a-As8Ge7Se19Te66 by ML-r2SCAN+rVV10 (remark: a learned potential made the glass) => E 18.1 GPa
a-O7Ta93 (2.285 g/cm3) by ML-r2SCAN+rVV10 (remark: a learned potential made the glass) => E 156 GPa
amorphous Si49Y34Fe17 oxynitride with 18% N by ML-r2SCAN+rVV10 (remark: a learned potential made the glass) => E 104 GPa
Ca4Co88Zr8 metallic glass by ML-r2SCAN (remark: a learned potential made the glass; the modulus is about 15% above a fully relaxed glass's) => E 131 GPa
amorphous B44Si32Al24 oxide by ML-r2SCAN+rVV10 (remark: a learned potential made the glass) => E 51.8 GPa
amorphous Si63B23Na14 oxide by ML-r2SCAN+rVV10 (remark: a learned potential made the glass) => E 48.9 GPa
amorphous Sb16As38S39Se7 by ML-r2SCAN+rVV10 (remark: a learned potential made the glass) => E 18.6 GPa
a-Zn0.43Zr0.42Mg0.15O1.42 by ML-r2SCAN+rVV10 (remark: a learned potential made the glass) => E 117 GPa